Surrogate-model predictions

[estimated r2SCAN+rVV10] V3Ge(100)/trigonal GeO2(10-11) junction (remark: this method failed a lab check: work of separation): work of separation = 2.87 J/m²
[estimated r2SCAN+rVV10] Fm-3m Rh(111) on P4/mbm YB4(110): work of separation = 4.26 J/m²
[estimated r2SCAN+rVV10] P6/mmm ThNi2(10-10) on Fm-3m ScAs(100): work of separation = 2.75 J/m²
[estimated r2SCAN+rVV10] SrRuO3(010)/tetragonal MoO2(001) junction: work of separation = 1.8 J/m²